Surrogate-model predictions

Task: estimate the estimated HSE06 result for the Be–Na complex (Be_i–Na_i) in zincite (zinc oxide).
Answer: binding energy of the complex (neutral pair from neutral constituents, isolated defects minus complex) -0.47 eV

Q: What does ML-HSE06 give for O on Si's site next to Pd on Si's site in diamond cubic Si in Fd-3m (remark: shallow levels aren't counted)?
A: The ε(2+/1+) − Ev is 0.09 eV.